Machine-learning estimates, not calculations

crystal & method & remark & interface separation energy [J m-2] \\
\hline
cubic La (111)/In2Ge2O7 (010) interface & ML-r2SCAN+rVV10 & this method failed a lab check: work of separation & 3.3 \\
SrSnO3 (001)/Mg2Si (110) interface & ML-r2SCAN+rVV10 & - & 1.9 \\
TaS2 (0001)/Cu2CdSiTe4 (001) interface & ML-r2SCAN+rVV10 & this method failed a lab check: work of separation & 0.5 \\
TiAl (101)/MgAl2C2 (0001) interface & ML-r2SCAN+rVV10 & this method failed a lab check: work of separation & 2.1 \\